NaGaSb2 (space group R3m) by ML-r²SCAN+rVV10 -> E_form -0.27 eV atom⁻¹
In0.375Al0.625N/AlN on GaN(10−10) by ML-HSE06 with spin–orbit coupling (remark: this method failed a lab check) -> VBO (first layer − the second layer) 0.59 eV
Ba2C5La2Ni3 (space group C2/m) by ML-r²SCAN -> shear modulus of elasticity 26.5 GPa
Au2Ca8Zn (space group Cm) by ML-r²SCAN -> estimated band-gap energy 0.00 eV
Cu6O11Pd2PtSr (space group Cm) by ML-r²SCAN -> effective mass of electrons 2.50 m0
MgMoO4 (space group C2/m), interstitial Mo, in the growth that favours it most by ML-r²SCAN with HSE06 band edges (remark: further charges may be stable) -> formation energy with the Fermi level at midgap 3.13 eV
amorphous Ga8Ge20S72 by ML-r²SCAN+D3 (remark: a learned potential made the glass) -> estimated bandgap energy with band tails omitted 2.15 eV
cerium(001)/rock salt-type vanadium nitride (001) stack by ML-r²SCAN+rVV10 (remark: this method failed a lab check) -> work of separation 2.36 J m⁻²
AgGaSnSe4 (space group I-4) by ML-r²SCANh -> low-frequency dielectric constant 9.9
silicon/Ge0.9375Si0.0625 heterostructure, strained to Si0.75Ge0.25 (001) by ML-HSE06 with spin–orbit coupling (remark: this method failed a lab check) -> VBO (first layer − the second layer) -0.86 eV
SrCaZn2As3 (space group C2/m), interstitial Cu by an ML model of the study of a defect (r²SCAN, against HSE06's band edges) (remark: further charges may be stable) -> ΔH_f of the defect at E_F = E_VBM + E_g/2 in its most favorable growth limit 1.16 eV
tetragonal Mo5Ge3(110) contact on orthorhombic Mg2PN3(100) by ML-r²SCAN+rVV10 with HSE06 band edges (remark: this method failed a lab check) -> n-type Schottky barrier height 3.02 eV
H9KRbRe (space group Pnma) by ML-r²SCAN (remark: without LO-TO splitting) -> highest optical phonon frequency at Γ 2097 cm-1
Mg2Na14S9 (space group P-3), migration of the Na interstitial, ion charge: 2, path: the easiest by ML-HSE06 on a learned potential's paths -> migration energy barrier 0.60 eV
amorphous Fe0.7Y0.2W0.1 by ML-r²SCAN (remark: a learned potential made the glass) -> density 7.74 g/cm^3
CdSnF6 (space group R-3) by ML-r²SCAN -> electronic contribution to the dielectric constant from r2SCAN 2.22
niobium diselenide/monolayer tin diselenide junction by ML-r²SCAN+rVV10 with HSE06 band edges (remark: this method failed a lab check) -> n-type Schottky barrier height 0.61 eV
BeTe2Zn (space group Pna21) by ML-r²SCANh -> low-frequency dielectric constant 9.0
SrHfS3 (space group P41) by ML-r²SCAN -> electronic dielectric constant 7.03
barium titanate/lanthanum scandate heterostructure, strained to Sr0.5Pb0.5Hf0.75Ti0.25O3 (001) by an ML model of a dielectric-dependent hybrid with spin–orbit coupling (remark: this method failed a lab check) -> VBO (first layer − the second layer) 0.35 eV
F2O3SeZn2 (space group Pnma) by ML-r²SCAN -> effective mass of electrons 2.38 m0
ZrPt3 on Ge(001) by ML-r²SCAN -> interface energy 0.76 J m⁻²
delafossite CuEuO2, interchange of one Cu atom and one Eu atom, charge: 0 by ML-r²SCAN -> formation energy of a close antisite pair 2.85 eV
amorphous Co36Al30Sc19Hf15 oxide by ML-r²SCAN+rVV10 (remark: a learned potential made the glass) -> Young's modulus E 132 GPa
Ga0.8125Al0.1875Sb/AlSb0.8125P0.1875 heterostructure, strained to GaAs (001) by ML-HSE06 with spin–orbit coupling (remark: this method failed a lab check) -> CBO (second layer − the first layer) -0.24 eV
orthorhombic calcium orthogermanate (101) on orthorhombic molybdenum diphosphide (021) by ML-r²SCAN+rVV10 (remark: this method failed a lab check) -> work of separation 1.05 J m⁻²
amorphous BSiOxNy (B:Si = 57:43, O:N = 55:45) by ML-r²SCAN+rVV10 (remark: a learned potential made the glass) -> density 2.21 g/cm^3
amorphous Si0.66Nb0.27Ge0.07O2.135 by ML-r²SCAN with HSE06's shift (remark: a learned potential made the glass; this method failed a lab check) -> estimated optical gap E_opt from Tauc extrapolation 4.87 eV
ordered Cs0.8K1.2CdSi (space group P4mm) by ML-r²SCAN -> effective mass of electrons 0.64 m0
strontium zirconate/YLu0.5In0.5O3 heterostructure, strained to BaHf0.75Ge0.25O3 (001) by an ML model of a dielectric-dependent hybrid with spin–orbit coupling (remark: this method failed a lab check) -> VBO (first layer − the second layer) -0.74 eV
Ge2MoO6 (space group C2/m) by ML-r²SCAN -> estimated band-gap energy 0.41 eV
As6Ca5Sn2 (space group Pbam), migration of the As interstitial, path: the easiest by ML-r²SCAN+rVV10 on a learned potential's paths -> migration energy barrier 0.70 eV